Machine-learning estimates, not calculations

[ML-r2SCAN+rVV10] R-3m PdCoO2(0001) on Fm-3m Al(100): separation work = 5.6 J/m2
[ML-r2SCAN+rVV10] Cu2ZnSnSe4 (100) covered by LaAsTe (001): separation work = 1.04 J/m2
[ML-r2SCAN+rVV10] ScPt3 (110) covered by Nb3Si2 (110): separation work = 5.36 J/m2
[ML-r2SCAN+rVV10] BP (110) covered by K2Te (110): separation work = 0.58 J/m2